Estimated by a model fitted to DFT

surrogate r²SCAN+rVV10 run on film of trigonal SrMg2N2(10-11) on trigonal BaMg2As2(10-11) finished: interface separation energy = 0.9 J m⁻²
surrogate r²SCAN+rVV10 run on film of L10 NbIr(100) on tetragonal VNi3(101) finished: interface separation energy = 6 J m⁻²
surrogate r²SCAN+rVV10 run on film of Ce(111) on polar orthorhombic hafnia-structured ZrO2(100) (remark: this method failed a lab check: a work of adhesion's change between two substrates) finished: work of interfacial separation per unit area = 2.1 J m⁻²
surrogate r²SCAN+rVV10 run on Pnma ZrGe(001) on Pm-3m YZn(100) finished: interface separation energy = 2.5 J m⁻²
surrogate r²SCAN+rVV10 run on film of orthorhombic perovskite NaMgF3(101) on pyrochlore La2Sn2O7(100) finished: interface separation energy = 0.9 J m⁻²
surrogate r²SCAN+rVV10 run on Mg(0001) on ZrSiO4(100) (zircon structure) (remark: this method failed a lab check: a work of adhesion's change between two substrates) finished: work of interfacial separation per unit area = 0.9 J m⁻²
surrogate r²SCAN+rVV10 run on film of hexagonal NdGa2(10-11) on trigonal Co2AlSi2(0001) finished: interface separation energy = 2.5 J m⁻²
surrogate r²SCAN+rVV10 run on film of fluorite-type DyH2(111) on orthorhombic LiC(101) (remark: this method failed a lab check: work of separation) finished: interface separation energy = 0.8 J m⁻²
surrogate r²SCAN+rVV10 run on film of fcc Cu(110) on cubic Nb3Sn(100) finished: interface separation energy = 3.5 J m⁻²
surrogate r²SCAN+rVV10 run on film of orthorhombic HfTe5(010) on cubic SrF2(111) (remark: this method failed a lab check: work of separation) finished: interface separation energy = 0.2 J m⁻²
surrogate r²SCAN+rVV10 run on film of cubic TmAu(111) on cubic ZnGa2O4(100) (remark: this method failed a lab check: work of separation) finished: interface separation energy = 3.5 J m⁻²
surrogate r²SCAN+rVV10 run on Li(110) on V-ended V3Si(111) (A15 structure) (remark: this method has passed no lab check, and failed one on pairs that react) finished: work of interfacial separation per unit area = 2.1 J m⁻²
surrogate r²SCAN+rVV10 run on film of Nb(110) on Pd2Si(0001) (remark: this method has passed no lab check, and failed one on pairs that react) finished: work of interfacial separation per unit area = 3.8 J m⁻²
surrogate r²SCAN+rVV10 run on film of Mg(0001) on Mo-terminated MoB2(0001) (remark: this method has passed no lab check, and failed one on pairs that react) finished: work of interfacial separation per unit area = 2.6 J m⁻²
surrogate r²SCAN+rVV10 run on film of Pt3Sn(111) on CeO2(110) (remark: this method failed a lab check: a work of adhesion's change between two substrates) finished: work of interfacial separation per unit area = 1.1 J m⁻²
surrogate r²SCAN+rVV10 run on film of rhombohedral KLaO2(10-14) on cubic HfO2(110) finished: interface separation energy = 1.7 J m⁻²
surrogate r²SCAN+rVV10 run on film of perovskite LaLuO3(100) on perovskite SrBiO3(010) finished: interface separation energy = 2.3 J m⁻²
surrogate r²SCAN+rVV10 run on film of orthorhombic SrSn(010) on tetragonal Sr4As2O(101) (remark: this method failed a lab check: work of separation) finished: interface separation energy = 0.7 J m⁻²
surrogate r²SCAN+rVV10 run on P63/mmc Sr(10-11) on Pnma FeB(001) finished: interface separation energy = 1.9 J m⁻²
surrogate r²SCAN+rVV10 run on film of tetragonal ZrO2(100) on post-perovskite CaPtO3(110) finished: interface separation energy = 2.7 J m⁻²
surrogate r²SCAN+rVV10 run on film of rhombohedral RbPrSe2(10-14) on orthorhombic PbCl2(100) finished: interface separation energy = 0.6 J m⁻²
surrogate r²SCAN+rVV10 run on film of cubic ZrN(100) on rock-salt SrPo(100) (remark: this method failed a lab check: work of separation) finished: interface separation energy = 0.8 J m⁻²
surrogate r²SCAN+rVV10 run on Pm-3m TbZn(110) on Pm-3m Pd3Sn(111) finished: interface separation energy = 2.9 J m⁻²
surrogate r²SCAN+rVV10 run on Pm-3m NbRh3(100) on F-43m Li2AgSb(110) (remark: this method failed a lab check: work of separation) finished: interface separation energy = 2.8 J m⁻²
surrogate r²SCAN+rVV10 run on film of tetragonal Mo2B(211) on tetragonal CuAu(001) finished: interface separation energy = 3.9 J m⁻²
surrogate r²SCAN+rVV10 run on Pm-3m TmTl(100) on Fm-3m HfN(100) finished: interface separation energy = 2.2 J m⁻²
surrogate r²SCAN+rVV10 run on film of perovskite GdGaO3(001) on rhombohedral BiFeO3(11-20) finished: interface separation energy = 3.1 J m⁻²
surrogate r²SCAN+rVV10 run on film of tetragonal BaCu2O2(100) on trigonal GeO2(10-10) finished: interface separation energy = 1.6 J m⁻²
surrogate r²SCAN+rVV10 run on film of hexagonal Co(10-11) on cubic LaCd(100) finished: interface separation energy = 3.3 J m⁻²
surrogate r²SCAN+rVV10 run on film of bcc Nb(111) on orthorhombic BaMgF4(010) (remark: this method failed a lab check: work of separation) finished: interface separation energy = 0.8 J m⁻²
surrogate r²SCAN+rVV10 run on film of α-MoGe2(001) on tetragonal CsAgO(110) (remark: this method failed a lab check: work of separation) finished: interface separation energy = 0.7 J m⁻²
surrogate r²SCAN+rVV10 run on film of orthorhombic Co2Si(100) on cubic V3Ge(110) finished: interface separation energy = 6.1 J m⁻²